{"compound": "Zn₂SeS", "space_group": "P-4m2", "system": "at T = 300 K", "method": "ML-r2SCAN", "κ_L,c [W/(m·K)]": 19}
{"compound": "Rb₂SiO₃", "space_group": "Cmce", "system": "at T = 300 K", "method": "ML-r2SCAN", "κ_L,c [W/(m·K)]": 1.2}
{"compound": "InAl₃Zn₂O₈", "space_group": "R-3m", "system": "at T = 300 K", "method": "ML-r²SCAN+U", "κ_L,c [W/(m·K)]": 19}
{"compound": "Mg5Ge2O8F2", "space_group": "P21/c", "system": "at 300 K", "method": "ML-r2SCAN", "κ_L,c [W/(m·K)]": 9}
{"compound": "Ti(C₂O₄)(OH)₂", "space_group": "C2/c", "system": "at T = 300 K", "method": "ML-r2SCAN", "κ_L,c [W/(m·K)]": 5}
{"compound": "Ta₂Sr₂O₇", "space_group": "Cmc2₁", "system": "at T = 300 K", "method": "ML-r2SCAN", "κ_L,c [W/(m·K)]": 1.8}
{"compound": "Ba₅Br₈Cl₂", "space_group": "P4/n", "system": "at T = 300 K", "method": "ML-r²SCAN+rVV10", "κ_L,c [W/(m·K)]": 0.8}
{"compound": "MoCaSbO₆", "space_group": "P-31c", "system": "at T = 300 K", "method": "ML-r²SCAN+U", "κ_L,c [W/(m·K)]": 2.5}
{"compound": "FrCuCl3", "space_group": "C2/c", "system": "at 300 K", "method": "ML-r²SCAN+rVV10", "κ_L,c [W/(m·K)]": 0.6}
{"compound": "Al₂InScO₆", "space_group": "P-3m1", "system": "at T = 300 K", "method": "ML-r2SCAN", "κ_L,c [W/(m·K)]": 14}
{"compound": "AgBTe₂", "space_group": "P6₃mc", "system": "at T = 300 K", "method": "ML-r2SCAN", "κ_L,c [W/(m·K)]": 0.9}
{"compound": "WNi₂CaO₆", "space_group": "R3", "system": "at T = 300 K", "method": "ML-r²SCAN+U", "κ_L,c [W/(m·K)]": 5}
{"compound": "Tc₂BaO₆", "space_group": "P-31m", "system": "at T = 300 K", "method": "ML-r2SCAN", "κ_L,c [W/(m·K)]": 2.3}
{"compound": "RaNiP₂O₈", "space_group": "P-3", "system": "at T = 300 K", "method": "ML-r²SCAN+U", "κ_L,c [W/(m·K)]": 2.7}
{"compound": "SrAlB3O7", "space_group": "P21212", "system": "at 300 K", "method": "ML-r2SCAN", "κ_L,c [W/(m·K)]": 3.1}
{"compound": "CsTmS2", "space_group": "R-3m", "system": "at 300 K", "method": "ML-r²SCAN+rVV10", "κ_L,c [W/(m·K)]": 3.1}
{"compound": "MgNiF4", "space_group": "Cmmm", "system": "at 300 K", "method": "ML-r²SCAN+U", "κ_L,c [W/(m·K)]": 23}
{"compound": "CoBTeO₆", "space_group": "P312", "system": "at T = 300 K", "method": "ML-r²SCAN+U", "κ_L,c [W/(m·K)]": 27}
{"compound": "SrSi(BO3)2", "space_group": "R-3", "system": "at 300 K", "method": "ML-r2SCAN", "κ_L,c [W/(m·K)]": 6}
{"compound": "In₂Sr₂Se₅", "space_group": "P-3m1", "system": "at T = 300 K", "method": "ML-r²SCAN+rVV10", "κ_L,c [W/(m·K)]": 1.0}
{"compound": "MgNdSbO", "space_group": "P4/nmm", "system": "at T = 300 K", "method": "ML-r2SCAN", "κ_L,c [W/(m·K)]": 2.8}
{"compound": "KCr(SO4)2", "space_group": "R3", "system": "at 300 K", "method": "ML-r²SCAN+U", "κ_L,c [W/(m·K)]": 1.1}
{"compound": "InMnSrO₆", "space_group": "P312", "system": "at T = 300 K", "method": "ML-r2SCAN", "κ_L,c [W/(m·K)]": 2.7}
{"compound": "GaZnSiSb₃", "space_group": "Imm2", "system": "at T = 300 K", "method": "ML-r²SCAN+rVV10", "κ_L,c [W/(m·K)]": 17}